Machine-learning estimates, not calculations

ML-r2SCAN+rVV10 gives YPt2 (100) [Fd-3m] deposited on Na (100) [Im-3m] an interface separation energy of 1.35 J m-2.
ML-r2SCAN+rVV10 gives TiSi2 (111) [Fddd] deposited on Ag2GeS3 (110) [Cmc2_1] (remark: this method failed a lab check: work of separation) an interface separation energy of 1.29 J m-2.